Within ML-r2SCAN+rVV10, orthorhombic Co4InP3 in Pmmm is found to have a maximum local magnetic moment of 0.6 μB.
NaBiNiTeO6 in Pc was studied in ML-r2SCANh, where its maximum local magnetic moment equals 1.7 μB.